Estimates, from a fitted model

Each compound, then its ML-estimated total thermal conductivity [W/(m K)]
Sr2PtTiO6 is 4.27
DyTe2Bi2Br2I3 is 0.393
K2Li2Nd4Ta2O13 is 1.53
In5Ru2 is 3.83
Ni(MoO2)2 is 4.69
Fe3Ge2F2 is 3.49
SiH12O2B6F6 is 1.54
SrBiBr5 is 0.354
BeAl1.98Cr0.02O4 is 28.6
Mg3Tl2Ag2Te3Se4 is 0.468
SrZrSe3 is 0.94
HgSnAs2 is 2.86
GeFeBi is 6.1
Ca3Sn2As4 is 2.17
Zr2Te7Pr2 is 0.73
Ag3AsSe4 is 0.371
Fm-3m CaS0.95Te0.05 is 9.5
K3Bi2F9 is 0.94
Na2FeSb2F15 is 1.77
MgTbSeS is 10.5
Ba0.35Sr0.65SnO3 is 3.46
CrSb0.96As0.04 is 11.9
ErInSb2 is 14.3
CdHfS3 is 1.63